| compound | symmetry | system | method | remark | result |
|---|---|---|---|---|---|
| Y₂BaGe₃O₁₀ | No. 2 | - | ML-r²SCAN+rVV10 | - | shear elastic modulus 42.9 GPa |
| SnNi₉Co₂La₂ | No. 204 | - | ML-r2SCAN | - | compression modulus 139 GPa |
| Sn | Fd-3m | dilute Fe solute | ML-r2SCAN | - | solution energy relative to the elemental solute 2.20 eV |
| trigonal Nd₂O₂Se (0001) with a hexagonal AlN (10-10) overlayer | - | - | ML-r²SCAN+rVV10 with HSE06 band edges | 4f levels left out | band offset VBM(AlN) − VBM(Nd₂O₂Se) -0.90 eV |
| In₃FeSe₄ | No. 9 | - | ML-r²SCAN and r²SCAN+rVV10 | - | optical permittivity ε_opt 9.7 |
| a-Y₂O₃-ZrO₂ (39.9 mol% Y₂O₃, balance ZrO₂) | - | - | ML-r²SCAN with HSE06's shift | a learned potential made the glass; this method failed a lab check | estimated optical band gap E_g from the Tauc plot 5.26 eV |
| MnY₃SrSeO₈ | No. 36 | - | ML-r²SCAN+D4 | - | formation enthalpy -3.06 eV/atom |
| interface between Y₅Ge₃ and SiGe (001) | - | - | ML-r2SCAN | - | interface energy per unit area 0.19 J/m2 |